These calculated values have been blurred a little, so none is exact

| Formula | Symmetry | Case | Method | Remark | Result |
|---|---|---|---|---|---|
| monoclinic HfO2 | P21/c | one Al atom in place of a host Hf atom immediately neighbouring the N-on-O substitution | approximate HSE06 | - | transition level above valence band (+2/-2) 2.74 eV |
| GaN | P63mc | migration of interstitial Zn, wurtzite, charge +2 | approximate HSE06 | - | migration barrier (within the (0 0 1) plane) 1.12 eV |
| 4H-SiC | P63mc | first-neighbour pair formed by the V_C defect and the Si vacancy | approximate HSE06 | - | ε(0/-1) above the valence band maximum 1.99 eV |
| beta-Ga2O3 | - | Ca in place of one Ga atom paired with an extra, interstitial Li atom | approximate HSE06 | - | energy of the +1/0 transition below the conduction band bottom 3.23 eV |
| rutile TiO2 | - | complex of a single O vacancy and the Mg_Ti substitutional defect at nearest-neighbour separation | approximate HSE06 | sensitive to the host's soft mode | binding energy (positive if they attract) (Mg_Ti(-2) + v_O(+1) → Mg_Ti–v_O(-1)) 0.05 eV |
| monoclinic ZrO2 | P21/c | single Ge atom replacing Zr next to substitutional Ge on the Zr site | approximate HSE06 | - | ε(-2/-4) referenced to the valence band edge 4.56 eV |
| wurtzite AlN | - | Ti at a site normally held by Al with one H atom in an interstitial position as its nearest neighbour | approximate HSE06 | - | (-1/-2) level measured from the valence band maximum 6.21 eV |
| silicon | - | Te_Si-F_i pair | approximate HSE06 | - | transition level above valence band (+1/0) 0.7 eV |